Machine-learning estimates, not calculations

ML-predicted HSE06 gives substitutional Ga on the As sublattice paired with P at a Ga site in zinc-blende GaAs a binding energy in the neutral charge state of 2.77 eV. surrogate HSE06 gives a nearest-neighbor pair of P substituting for Y and As substituting for O in cubic Y2O3 (Ia-3) (remark: shallow levels aren't counted) a transition level above valence band (-1/-3) of 4.98 eV. ML-HSE06 gives the first-neighbour pair formed by an extra Co atom between lattice sites and the As-on-Si substitution in diamond cubic Si a binding energy (positive if they attract) (Fermi level at the valence band's top) of -0.51 eV. ML-predicted HSE06 gives a single La atom replacing Zr immediately neighbouring W occupying one Zr site in HfZrO4 (Pc) (an ordered alloy) a binding energy (positive if they attract) (between neutral defects) of 3.12 eV.